Machine-learning estimates for possibly hypothetical materials

compound & symmetry & functional & result \\
\hline
Y2CrCoSi2C & Cm, monoclinic & ML-DFT-r2SCAN & spin polarisation at Fermi level 7 % \\
Sr2Cu3O4Cl2 & I4/mmm & ML-DFT-r2SCAN & hole density of states mass 3.0 m_e \\
Sc4Cd8O15 & Cm & ML-DFT-r2SCAN & density 6.2 g/cm³ \\
FrBS2 & C2/c & ML-r2SCAN+rVV10 shifted to the HSE06 gap & efficiency of an ideal solar cell 0.5 μm thick by direct absorption 0 % \\
Mg-Zn-Sn compound Mg4Zn3Sn & P4/mmm, tetragonal & ML-DFT-r2SCAN & lowest plasmon 12 eV \\
Sc-Al-Ga compound Sc6AlGa2 & Pmmm, orthorhombic & ML-DFT-r2SCAN & colour CIELAB (L*) 77 \\
thorium iridium selenide (Th6IrSe4) & Cmcm, orthorhombic & ML-DFT-r2SCAN & states at Fermi level 0.7 per eV per atom \\
thulium chromium oxide (TmCrO3) & Pnma, orthorhombic & ML-r2SCAN+U & electron mass (along c) 1.9 m_e \\
Ag2SnSe2Te & Cmc21 & ML-DFT-r2SCAN & permittivity at 633 nm (ε1) 8 \\
copper chromium oxide (CuCrO4) & C2/c, monoclinic & ML-DFT-r2SCAN & elastic constant (C44) 17 GPa \\
YVO3(OH)2 & P-1, triclinic & ML-r2SCAN+rVV10 & estimated least direct gap 3.7 eV \\
In0.75Al0.25Sb/CdSe0.3125Te0.6875 on In0.8125Al0.1875Sb(001) & - & ML-HSE06 with spin–orbit coupling & estimated first layer's gap 0.47 eV \\
indium thorium oxide (In2Th2O7) & P-43n, cubic & ML-r2SCAN with spin–orbit coupling & conduction spin splitting coefficient α 0.007 eV Å \\
zinc nickel palladium arsenide (Zn2NiPd3As4) & P-4m2, tetragonal & ML-DFT-r2SCAN & highest plasma frequency 4.8 eV \\
chromium cadmium indium fluoride (CrCd2In2F14) & Pm, monoclinic & ML-r2SCAN+U and HSE06 & refractive index 1.56 \\
Ba-Ca-Ga-Al compound Ba2Ca4GaAl3 & P-4m2, tetragonal & ML-DFT-r2SCAN & rms Fermi velocity 3.4 ×10⁵ m/s \\